# ML estimates

When the (111) surface of BaAg4Si8 (I4/mmm) is calculated with ML-r2SCAN meta-GGA, the surface energy per unit area is 0.68 J m⁻².